Task: estimate the ML-r²SCAN result for AgPdF6 (P-1, triclinic).
Answer: widest phonon gap 81 cm-1

Q: What does ML-r²SCAN give for Ag2ZnGeS4 (I-42m)?
A: The widest phonon gap is 42 cm-1.

Q: What does ML-r²SCAN give for BaCa2O3 (Cc, monoclinic)?
A: The widest phonon gap is 3 cm-1.

Q: What does ML-r2SCAN+rVV10 give for Rb6Mg4Be3Ge3Te16 (C2/c, monoclinic)?
A: The widest phonon gap is 122 cm-1.

Q: What does ML-r2SCAN+rVV10 give for K2SnAs2O6 (P-3, trigonal)?
A: The widest phonon gap is 152 cm-1.

Task: estimate the ML-r²SCAN result for Y3InS6 (Cmc21).
Answer: widest phonon gap 11 cm-1

Task: estimate the ML-r²SCAN result for LaSi (lanthanum monosilicide) (Cmcm, orthorhombic).
Answer: widest phonon gap 40 cm-1

Task: estimate the ML-r2SCAN+U result for CsCa5Cu3Ni3O10 (I-4, tetragonal).
Answer: widest phonon gap 45 cm-1

Task: estimate the ML-r²SCAN result for SmSeF (P4/nmm, tetragonal).
Answer: widest phonon gap 8 cm-1

Task: estimate the ML-r²SCAN result for SrAlF5 (C2/c).
Answer: widest phonon gap 25 cm-1

Q: What does ML-r2SCAN+U give for Mg6HgO8 (Iba2, orthorhombic)?
A: The widest phonon gap is 0 cm-1.

Task: estimate the ML-r2SCAN+U result for Mg2VO4 (C2/m, monoclinic).
Answer: widest phonon gap 0 cm-1

Q: What does ML-r²SCAN give for AlAgTeSe (Cc)?
A: The widest phonon gap is 86 cm-1.

Q: What does ML-r2SCAN+rVV10 give for Ba3LaInS6 (R-3c, rhombohedral)?
A: The widest phonon gap is 6 cm-1.

Q: What does ML-r²SCAN give for GeSe2O6 (R3m, rhombohedral)?
A: The widest phonon gap is 89 cm-1.

Q: What does ML-r2SCAN+U give for PbVOF4 (Fdd2)?
A: The widest phonon gap is 269 cm-1.

Task: estimate the ML-r²SCAN result for Mn45Ag9Ge2Rh8 (I-4m2).
Answer: widest phonon gap 3 cm-1

Task: estimate the ML-r²SCAN result for Zn13Te3 (Fd-3m, cubic).
Answer: widest phonon gap 5 cm-1

Task: estimate the ML-r²SCAN result for Mg3GeO5 (P21, monoclinic).
Answer: widest phonon gap 36 cm-1

Task: estimate the ML-r2SCAN+rVV10 result for Ni3As2Se8 (P-3m1).
Answer: widest phonon gap 25 cm-1

Task: estimate the ML-r2SCAN+rVV10 result for Ba2AuN (Cmm2, orthorhombic).
Answer: widest phonon gap 47 cm-1

Q: What does ML-r²SCAN give for Na6Nb5MoOF35 (P1, triclinic)?
A: The widest phonon gap is 119 cm-1.

Q: What does ML-r2SCAN+rVV10 give for Cs3Y2BiSe6 (C2/m)?
A: The widest phonon gap is 3 cm-1.

Q: What does ML-r²SCAN give for Y2BaS4 (Fd-3m, cubic)?
A: The widest phonon gap is 13 cm-1.

Task: estimate the ML-r2SCAN+rVV10 result for SbSI (antimony sulfoiodide) (Pnma, orthorhombic).
Answer: widest phonon gap 33 cm-1

Q: What does ML-r²SCAN give for CuTh2S4 (Fd-3m, cubic)?
A: The widest phonon gap is 33 cm-1.

Q: What does ML-r2SCAN+U give for Mn2FeWO6 (P1, triclinic)?
A: The widest phonon gap is 40 cm-1.

Q: What does ML-r²SCAN give for Mn3PdSc (Pm-3m, cubic)?
A: The widest phonon gap is 2 cm-1.

Task: estimate the ML-r²SCAN result for ZnBeS2 (Cm).
Answer: widest phonon gap 67 cm-1

Task: estimate the ML-r2SCAN+rVV10 result for Tl2O2 (P-62m, hexagonal).
Answer: widest phonon gap 22 cm-1

Task: estimate the ML-r²SCAN result for YRuAl2 (Cmcm, orthorhombic).
Answer: widest phonon gap 22 cm-1

Q: What does ML-r2SCAN+U give for GaCrW2O8 (Cc, monoclinic)?
A: The widest phonon gap is 12 cm-1.